# Surrogate-model predictions for possibly hypothetical materials

1. Ag2MgGeS4 (space group Pmn21): ML-DD-RSH-CAM with spin-orbit coupling predicted band gap 2.93 eV
2. Na2ReI6 (space group Pnma): ML-HSE06 predicted band gap 2.08 eV
3. CuCd8In15Cl32 (space group Cm): ML-HSEsol predicted band gap 2.66 eV
4. GaVSe2(SeH)2 (space group P2): ML-HSE06 predicted band gap 1.71 eV
5. Lu2HfSnS6 (space group Pm): ML-HSE06 predicted band gap 1.47 eV
6. MnMoN2 (space group Pbcm): ML-HSE06 predicted band gap 1.18 eV
7. NiSiO4 (space group P-3m1): ML-HSE06 predicted band gap 2.55 eV
8. Li6Ti8P9PtO42 (space group Cmmm): ML-HSE06 predicted band gap 1.73 eV
9. NaKPdTeO5 (space group Pmmn): ML-HSE06 predicted band gap 3.21 eV
10. SrScO2F (space group P4/mmm): ML-HSE06 predicted band gap 5.00 eV
11. BaTiS3 (space group C2/m): ML-HSE06 predicted band gap 1.15 eV
12. CrAg8SF9 (space group R3): ML-HSE06 predicted band gap 1.79 eV